* orthorhombic CaSF (No. 64), absolute temperature 300 K: ML-r2SCAN κ_lat without phonon-isotope scattering 3.7 W/m-K
* orthorhombic FrCoO₂ (No. 63): ML-r2SCAN Tr(κ_L)/3 of the isotopically pure material at 300 K (BTE, r2SCAN functional) 3.6 W/m-K
* trigonal BaPdWO₆ (No. 149), absolute temperature 300 K: ML-r2SCAN κ_lat without phonon-isotope scattering 3.8 W/m-K
* triclinic Cu₄O(AsO₄)₂, absolute temperature 300 K: ML-r2SCAN+U κ_lat without phonon-isotope scattering 2.24 W/m-K
* monoclinic Be₂Al₂O₅ (No. 5), temperature: 300: ML-r2SCAN Tr(κ_L)/3 of the isotopically pure material at 300 K (BTE, r2SCAN functional) 33 W/m-K
* Bi6FeTi4O18 (Fmm2), at 300 K: ML-r2SCAN+U κ_lat without phonon-isotope scattering 1.48 W/m-K
* Cs2Ti3OF12 (R-3m), at 300 K: ML-r2SCAN κ_lat without phonon-isotope scattering 0.99 W/m-K
* triclinic Rb₂HfTeO₆ (No. 2), temperature: 300: ML-r2SCAN+rVV10 Tr(κ_L)/3 of the isotopically pure material at 300 K (BTE, r2SCAN functional) 4.3 W/m-K